Take the ML-estimated effective mass of BeAs2 to be 0.69 m₀.